Estimated by a model fitted to DFT

With ML-predicted r2SCAN+rVV10, we obtain for a tetragonal K2PdCl4 (001)/B1 LiF (100) stack an ideal work of separation (W_sep) of 0.18 J/m². With ML-predicted r2SCAN+rVV10, we obtain for I4/mcm Hf2Si(101) on Fm-3m Au(111) an ideal work of separation (W_sep) of 3.44 J/m². With ML-predicted r2SCAN+rVV10, we obtain for a cubic InP (111)A/cubic ZnSe (111)A stack an ideal work of separation (W_sep) of 0.84 J/m². With ML-predicted r2SCAN+rVV10, we obtain for Fm-3m TaC(100) on I4/mmm Ba3In2O6(001) (remark: this method failed a lab check: work of separation) an ideal work of separation (W_sep) of 1.12 J/m². Calculations on a Cu3Au-type HfIr3 (100)/α-Al (110) stack with ML-predicted r2SCAN+rVV10 yield an ideal work of separation (W_sep) of 6.07 J/m². With ML-predicted r2SCAN+rVV10, we obtain for a hexagonal Zn (0001)/orthorhombic K2PtS2 (011) stack (remark: this method failed a lab check: work of separation) an ideal work of separation (W_sep) of 0.57 J/m². With ML-predicted r2SCAN+rVV10, we obtain for a hexagonal YGa2 (11-20)/hexagonal SrPd5 (10-10) stack an ideal work of separation (W_sep) of 3.91 J/m². Calculations on R-3m Pt2Te3(0001) on P63/mmc Mg(0001) with ML-predicted r2SCAN+rVV10 yield an ideal work of separation (W_sep) of 0.79 J/m².